- Li(110) on ZrO2(−111) (baddeleyite structure): ML-r2SCAN+rVV10 with HSE06 band edges Schottky barrier to the conduction band 0.64 eV
- film of Ru (0001) on YOF (0001): ML-r2SCAN+rVV10 with HSE06 band edges Schottky barrier to the conduction band 3.09 eV